Estimates from a network trained on simulations for known or invented materials (not calculations).

[ML-r²SCAN] CrCeS2N6 (C2/c): μ_0M_s = 0.152 T
[ML-r²SCAN] SrCuTi2O6 (P-1): μ_0M_s = 0.004 T
[ML-r²SCAN] V6ZrLa2Ac2O23 (Cc): μ_0M_s = 0.006 T
[ML-r2SCAN+U] CrPoO4 (C2/m): μ_0M_s = 0.146 T
[ML-r²SCAN] AlCu2Ge2 (Cmmm): μ_0M_s = 0.018 T
[ML-r²SCAN] Mn4B (P63/mmc): μ_0M_s = 0.221 T
[ML-r²SCAN] Ir3CsSr2O12 (R-3m): μ_0M_s = 0.006 T
[ML-r2SCAN+U] Fe2Y2S7 (Fd-3m): μ_0M_s = 0.239 T
[ML-GGA-PBEsol] Mo6Li3NaCs2O12 (C2/c): μ_0M_s = 0.000 T
[ML-r²SCAN] Ni6Pt2C (P4/mmm): μ_0M_s = 0.396 T
[ML-r2SCAN+rVV10] Mg24Zn7MnTe32 (P-43m): μ_0M_s = 0.035 T
[ML-r²SCAN] CdCrV2Eu2O12 (P-1): μ_0M_s = 0.588 T